Surrogate-model predictions

surrogate r2SCAN+rVV10 run on P63/mmc Ru(10-11) on Fd-3m LuRh2(100) finished: interfacial work of separation = 4.33 J/m^2
surrogate r2SCAN+rVV10 run on MoC(11-20) [P-6m2]/C(100) [Fd-3m] interface (remark: this method failed a lab check: work of separation) finished: interfacial work of separation = 4.86 J/m^2